Se2Sn [I-42d], tin-on-selenium antisite by ML-r²SCAN with HSE06 band edges (remark: further charges may be stable) -> acceptor ionization energy (−/0) 1.43 eV
BaZrO3–SrHfxTi1−xO3 (x = 0.25) heterointerface, coherently strained to (001)-oriented K0.5Ag0.5TaO3 by an ML model of a dielectric-dependent hybrid+SOC (remark: this method failed a lab check) -> Ev(BaZrO3) - Ev(SrHf0.25Ti0.75O3) -0.36 eV
a-Ga0.6Ta0.4O1.9 on a GaN substrate by ML-r²SCAN with hybrid band edges (remark: a learned potential made the glass; this method failed a lab check) -> conduction-edge offset (barrier for electrons) 1.47 eV
LaC2 on Ge(111) by ML-r²SCAN with HSE06 band edges (remark: this method failed a lab check) -> ΦBn 0.41 eV
Ag2CsS2Se2Ta [Ama2] by ML-r²SCAN+rVV10 -> electron band mass 1.69 m_0
C24H20Cl2CuN4O4 [P-1] by ML-r²SCANh -> static dielectric constant 4.14
CGe11Mn12O36 [P1] by ML-HSE06 -> predicted bandgap energy 2.52 eV
Ag2Ca2In7Sc5 [P-4m2] by ML-r²SCAN -> predicted bandgap energy 0.00 eV
Ti (10-11) on top of Ga2AsP (100) [zincblende (110)] by ML-r²SCAN+rVV10 with HSE06 band edges (remark: this method failed a lab check) -> ΦBn 0.90 eV
C2TiV [P4/mmm] by ML-r²SCAN -> bulk resistivity at room temperature 28.3 uOhm cm
Au3In5Mg [P-4m2] by ML-r²SCAN -> plasma energy 6.68 eV
O7S2Zn [P2_1/c], fluorine dopant on an oxygen site by ML-r²SCAN with HSE06 band edges (remark: further charges may be stable) -> acceptor ionization energy (−/0) 3.50 eV